{"compound": "Na3Y5Te6S3", "space_group": "Fd-3m", "method": "ML-r²SCAN and r²SCAN+rVV10", "clamped-ion dielectric permittivity ε(∞)": 5.93}
{"compound": "Cs3NaBe4As4", "space_group": "P-1", "method": "ML-r²SCAN+rVV10", "estimated energy gap [eV]": 1.60}
{"compound": "a-Bi0.71Mg0.2In0.09O0.629N0.514", "method": "ML-r²SCAN with HSE06's shift", "remark": "a learned potential made the glass; this method failed a lab check", "estimated Tauc optical gap [eV]": 2.13}
{"compound": "FeB-structured HfSi (111)/Co (0001) interface", "method": "ML-r²SCAN+rVV10", "remark": "this method failed a lab check", "ideal work of separation [J/m2]": 3.73}
{"compound": "junction between Al0.5625In0.4375As and In0.375Ga0.625As0.875P0.125 grown on GaAs(001)", "method": "ML-HSE06 + SOC", "remark": "this method failed a lab check", "conduction band offset Ec(In0.375Ga0.625As0.875P0.125) − Ec(In0.4375Al0.5625As) [eV]": -0.46}
{"compound": "MgTi3Cu4(0001) surface", "space_group": "R-3m", "method": "ML-RPBE", "RPBE adsorption energy of N [eV]": -1.20}
{"compound": "Sc2Cr2Ge2C", "space_group": "I4/mmm", "method": "ML-r2SCAN", "estimated energy gap [eV]": 0.00}
{"compound": "Be3WN4", "space_group": "P-43m", "system": "temperature: 300", "method": "ML-r2SCAN", "direction-averaged phonon thermal conductivity of the isotopically pure crystal at 300 K from the Boltzmann transport equation with r2SCAN [W/mK]": 58}
{"compound": "junction between BaTiO3 and SrSn0.5Hf0.5O3 grown on La0.5Y0.5Al0.25Sc0.75O3(001)", "method": "an ML model of a dielectric-dependent hybrid + SOC", "remark": "this method failed a lab check", "conduction band offset Ec(SrHf0.5Sn0.5O3) − Ec(BaTiO3) [eV]": 2.75}
{"compound": "Al-terminated 211 MAX-structured Ti2AlN (0001)/Ce (001) interface", "method": "ML-r²SCAN+rVV10", "remark": "this method failed a lab check", "ideal work of separation [J/m2]": 2.61}
{"compound": "P6_3/mmc Hf (10-11) contact to Ia-3 Dy2O3 (110)", "method": "ML-r²SCAN+rVV10 with HSE06 band edges", "remark": "this method failed a lab check; 4f levels left out", "Schottky barrier height for electrons [eV]": 0.92}
{"compound": "Ag3PtCd2Te6", "space_group": "C2/m", "system": "Ag and Cd on each other's sites, charge: 0", "method": "ML-r2SCAN", "formation energy of a pair of neighbouring anti-site defects [eV]": 0.07}